Estimates for ideal, clean interfaces

monoclinic ZnSiO3(100) on top of hexagonal K3Bi(0001) by estimated r2SCAN+rVV10 → work of separation (WoS) 1.5 J m⁻²
orthorhombic Nb3B4(001) on top of cubic Ba3SnO(111) by estimated r2SCAN+rVV10 → work of separation (WoS) 1.9 J m⁻²